| Crystal | Symmetry | System | Functional | Remark | Result |
|---|---|---|---|---|---|
| Sb impurity in Ag at T = 450 K | - | - | ML-DFT (r2SCAN) | - | free energy of grain boundary segregation -0.19 eV |
| a-Se65Sb25As10 | - | - | ML-r²SCAN with HSE06's shift | a learned potential made the glass; this method failed a lab check | predicted optical band gap (Tauc) 1.33 eV |
| fcc silver | - | dilute-limit Si incorporation | ML-DFT (r2SCAN) | - | solution energy relative to the elemental solute 0.88 eV |
| MgTe (magnesium telluride) | #160 | H interstitial (H_i), defect formation energy minimized over growth conditions | ML-r²SCAN with HSE06 band edges | further charges may be stable | defect formation enthalpy with the Fermi energy at midgap 1.88 eV |
| Pm-3n Mo3Ga(110) on F-43m HoNiSb(110) | - | - | ML-r²SCAN+rVV10 with HSE06 band edges | this method failed a lab check; 4f levels left out | n-SBH 0.23 eV |
| Rb3MgBr5 | I4/mcm | - | ML-hybrid DFT (HSE06) | - | predicted band gap 4.97 eV |
| HfZr3Ni11P8 | #174 | - | ML-DFT (r2SCAN) | without LO-TO splitting | ω_max(Γ) 425 cm⁻¹ |
| RhTiSbO6 | #149 | - | ML-r²SCAN and HSE06 | - | static dielectric constant ε_0 18.7 |